Machine-learning estimates, not calculations

ML-HSE06 predicts that Cu at an interstitial site as a nearest neighbour of Sc on the Si sublattice in 4H-SiC has an association energy for Sc_Si(0) + Cu_i(+1) → Sc_Si–Cu_i(+1) of 0.77 eV.
ML-estimated HSE06 predicts that a nearest-neighbor pair of a F_O substitution and an As_O substitution in monoclinic HfO2 has a charge-conserving binding energy for As_O(+5) + F_O(+1) → As_O–F_O(+6) of -0.76 eV.